Values estimated by a neural network for known or invented materials (not calculations).

Calculations on H4 Li1 Na2 Rb1 (Cmcm) with ML-r2SCAN with spin–orbit coupling yield a spin-splitting parameter α of the valence band of 0.000 eV Å. Calculations on Np1 O12 Y6 (R3̄) with ML-r2SCAN yield a specific heat cv at 298 K of 0.39 J/g·K. Calculations on Pd7 Sc3 Si4 (C2/m) with ML-r2SCAN yield a universal anisotropy index A^U of 0.3. With ML-r2SCAN, we obtain for Ba6 Mn6 Pt13 Sn12 Ti1 (R3̄) a universal anisotropy index A^U of 0.4. Calculations on a V_As center in As1 Sb3 Sn2 Zn2 (C2) with ML-DD-RSH-CAM (remark: further charges may be stable) yield a trap depth Ec − Et (0/+1) of 0.2 eV. Calculations on Bi2 Cr1 Ga2 Nb3 (P3m1) with ML-r2SCAN yield an imaginary dielectric function ε2 (interband only) at 2 eV of 22. With ML-HSE06, we obtain for BaZrSnO5 (C2/c) a birefringence magnitude of 0.05. With ML-r2SCAN, we obtain for Cs1 F6 Rb1 Sn1 (Pbcn) a r2SCAN band gap without spin-orbit coupling of 6.4 eV. Calculations on S5 Te1 Y2 (P1) with ML-HSE06 yield an electronic polarizability volume of 31 Å³ per formula unit. With ML-r2SCAN, we obtain for Ga1 Pd4 Rh3 (I4/mmm) a CIE 1976 lightness of 87. With ML-r2SCAN, we obtain for Ir2 Ti1 Zr2 (Immm) an imaginary dielectric function ε2 (interband only) at 1.25 eV of 30. Calculations on Ca2MgZn6 (P-3m1) with ML-r2SCAN yield a mean imaginary dielectric constant ε₂ due to interband transitions at wavelengths of 800 to 2500 nm of 56. With ML-r2SCAN+rVV10, we obtain for Au4 Ca1 K4 Pt10 (P2/m) a N(EF) of 0.43 per eV per atom. Calculations on Al1 Ni1 Pt1 (Cmce) with ML-r2SCAN yield an E_coh (SOC) of 5.1 eV per atom. With ML-r2SCAN, we obtain for Hf1 O6 Ra2 Ti1 (Fm3̄m) a r2SCAN band gap without spin-orbit coupling of 2.8 eV. With ML-r2SCAN with HSE06 band edges, we obtain for a N_O center in Ge2 Mg1 O6 Sr1 (C2/c) (at the defect's most favorable μ limit) (remark: further charges may be stable) a ΔEf(q = -1) with the Fermi energy at the VBM of 4.9 eV.